1. Fm-3m Al(111) on P63/mmc BaAgP(11-20), fit 2: ML-r2SCAN+rVV10 with HSE06 band edges (remark: this method failed a lab check) electron barrier 0.2 eV
2. YGa<sub>2</sub>(10-11)/InF<sub>3</sub>(01-12): ML-r2SCAN+rVV10 with HSE06 band edges (remark: this method failed a lab check) electron barrier 0.2 eV
3. Hf₃Te₂(001) (I4/mmm) on top of Cu₂ZnGeS₄(001) (I-42m): ML-r2SCAN+rVV10 with HSE06 band edges (remark: this method failed a lab check) electron barrier 0.9 eV
4. TiC(100)/GaAs(110): ML-r2SCAN+rVV10 with HSE06 band edges (remark: this method failed a lab check) electron barrier 0.6 eV
5. Al(100)/Cu<sub>2</sub>WS<sub>4</sub>(001): ML-r2SCAN+rVV10 with HSE06 band edges (remark: this method failed a lab check) electron barrier 0.5 eV
6. Ta<sub>2</sub>AlC(0001)/GeSb<sub>2</sub>Te<sub>4</sub>(0001): ML-r2SCAN+rVV10 with HSE06 band edges (remark: this method failed a lab check) electron barrier -0.1 eV
7. Mo<sub>2</sub>N(101)/KZnF<sub>3</sub>(110): ML-r2SCAN+rVV10 with HSE06 band edges (remark: this method failed a lab check) electron barrier 1.8 eV
8. MoP(10-11)/SrO<sub>2</sub>(001): ML-r2SCAN+rVV10 with HSE06 band edges (remark: this method failed a lab check) electron barrier 3.5 eV
9. IrO<sub>2</sub>(101)/cubic GeTe(110): ML-r2SCAN+rVV10 with HSE06 band edges (remark: this method failed a lab check) electron barrier 0.4 eV
10. SrSn(010)/FeAs<sub>2</sub>(010), fit 2: ML-r2SCAN+rVV10 with HSE06 band edges (remark: this method failed a lab check) electron barrier 0.4 eV
11. ZrS(001)/CdAs<sub>2</sub>O<sub>6</sub>(10-10): ML-r2SCAN+rVV10 with HSE06 band edges (remark: this method failed a lab check) electron barrier 0.1 eV
12. PdTe<sub>2</sub>(0001)/ThS<sub>2</sub>(001): ML-r2SCAN+rVV10 with HSE06 band edges (remark: this method failed a lab check) electron barrier 0.9 eV
13. R-3m Bi3Se4(0001) on F-43m ZnS(110), fit 4: ML-r2SCAN+rVV10 with HSE06 band edges (remark: this method failed a lab check) electron barrier 1.6 eV
14. ScSe(100)/Zn<sub>2</sub>SiO<sub>4</sub>(21-31), fit 3: ML-r2SCAN+rVV10 with HSE06 band edges (remark: this method failed a lab check) electron barrier 0.6 eV
15. Ra(110)/GaP(110): ML-r2SCAN+rVV10 with HSE06 band edges (remark: this method failed a lab check) electron barrier 1.1 eV
16. Cmcm TiSi2(021) on I41/amd HfSiO4(101): ML-r2SCAN+rVV10 with HSE06 band edges (remark: this method failed a lab check) electron barrier 3.5 eV
17. AuSn<sub>4</sub>(001)/CaMg<sub>2</sub>As<sub>2</sub>(0001): ML-r2SCAN+rVV10 with HSE06 band edges (remark: this method failed a lab check) electron barrier 1.3 eV
18. Co<sub>2</sub>FeAl(111)/CaMg<sub>2</sub>N<sub>2</sub>(10-11): ML-r2SCAN+rVV10 with HSE06 band edges (remark: this method failed a lab check) electron barrier 1.5 eV
19. Pm-3m TiTc(100) on Imma Zn2GeO4(010) [spinel (110)]: ML-r2SCAN+rVV10 with HSE06 band edges (remark: this method failed a lab check) electron barrier 0.2 eV
20. V<sub>3</sub>Si(100)/YInO<sub>3</sub>(10-10): ML-r2SCAN+rVV10 with HSE06 band edges (remark: this method failed a lab check) electron barrier 0.2 eV
21. P6/mmm YB2(11-20) on Fm-3m CaO(100): ML-r2SCAN+rVV10 with HSE06 band edges (remark: this method failed a lab check) electron barrier 1.5 eV
22. LaSb(100)/K<sub>3</sub>AuO(110): ML-r2SCAN+rVV10 with HSE06 band edges (remark: this method failed a lab check) electron barrier 0.3 eV
23. PtCoO<sub>2</sub>(0001)/FeGa<sub>3</sub>(111), fit 2: ML-r2SCAN+rVV10 with HSE06 band edges (remark: this method failed a lab check) electron barrier 0.3 eV
24. P4/mmm MnIr(112) on Fm-3m NaCl(100), fit 2: ML-r2SCAN+rVV10 with HSE06 band edges (remark: this method failed a lab check) electron barrier 2.3 eV